The numbers that follow are not calculations or measurements: all are machine-learned estimates of what the specified method would give. Some random noise has been added.

The interfacial segregation energy (energy at the preferred interface site, taking the semiconductor interior as zero) obtained with ML-r2SCAN for the Mo interstitial at the junction of OsO2 (relaxed from COD 9007542) and SiGe(001) (remark: an idealized interface) is -1.47 eV.
Based on ML-r2SCAN, the film-substrate work of separation (including relaxation, with the impurity remaining on the surface where it is more stable) for the Pd(001)/PbF2(111) (fluorite structure) interface with Cl at 1 monolayer coverage (remark: not checked against measurements) is estimated at 0.4 J/m².
In this work, the pairwise binding energy for a complex of a single Al interstitial and a single Ni interstitial at nearest-neighbour separation in bixbyite Sc2O3 (remark: all defects neutral) at the ML-HSE06 level is 1.3 eV.
According to ML-HSE06, the neutral-pair binding energy (positive when the pair is more stable than its separate neutral parts) for the 1NN complex of Sb substituting for Ge with a single In atom replacing Si in SiGe, ordered as zinc blende (the real alloy is random) equals about 1.44 eV.
This section concerns the W_i defect directly beside Co at an interstitial site in AlAs, whose defect binding energy (pair and separate parts all uncharged, positive means bound) in ML-HSE06 is 1.3 eV.
Method: ML-HSE06; property: pair stabilization energy (energy saved by combining two neutral defects into a neutral complex); structure: a complex of one C atom in an interstitial position and N substituting for O at nearest-neighbour separation in La2O3 (P-3m1); value: about 3.37 eV.
In this work, the capture energy (drop in energy on adding one neutral interstitial to the neutral cluster) for the defect in Ge made by adding a single C interstitial to a vacant site bordered by three Al in substitutional positions at the ML-HSE06 level is about 6.0 eV.
In ML-r2SCAN, the segregation energy (minimum dopant energy over interface sites minus its energy within the semiconductor) associated with interstitial Ag at the buried interface of amorphous In0.9P0.1O1.6-covered Si(001) (remark: an idealized interface; a learned potential made the glass) is -1.3 eV.
Method: ML-HSE06; property: binding energy (drop in energy from two distant neutral defects to one neutral pair); structure: Au on the Ge sublattice directly beside interstitial C in SiGe, ordered as zinc blende (the real alloy is random); value: 1.1 eV.
The ML-r2SCAN+rVV10 value of the relaxed work of separation for an overlayer of TiAl(101) on NiSi2(111) (fluorite structure) with 9.0e14 P atoms per square centimetre at the buried interface (remark: this method has passed no lab check, and failed one on pairs that react) is 1.6 J/m².
Turning to interstitial Pd and the Al vacancy on neighbouring sites in wurtzite AlN, the ML-HSE06 pair binding strength (energy by which the neutral pair lies below its separate neutral constituents) amounts to 8.4 eV.
With exchange and correlation described by ML-HSE06, the pair dissociation energy (energy needed to split the neutral pair into isolated neutral defects) for the 1NN complex of one Y atom in place of a host Ge atom with interstitial Fe in SiGe is 2.1 eV.
In ML-HSE06, the interstitial detachment energy (cost of moving the added interstitial far from the cluster, all species neutral) associated with a single SnV defect in Ge (Fd-3m) with interstitial F attached is about 1.88 eV.
Question: For the P-on-Ce substitution and the Sc interstitial side by side in fluorite CeO2, what is the binding energy (neutral pair relative to its separate neutral parts, positive if bound) in ML-HSE06? Answer: 3.06 eV.
The binding energy (cost of moving the two defects far apart, all species neutral) for monoclinic HfO2 with Cu on the Hf sublattice sitting right next to one Ni atom in an interstitial position, according to ML-HSE06, is about 5.43 eV.
For interstitial Mn and interstitial Ag side by side in CaF2 (Fm-3m), the ML-HSE06 pair binding strength (energy by which the neutral pair lies below its separate neutral constituents) is 0.2 eV.
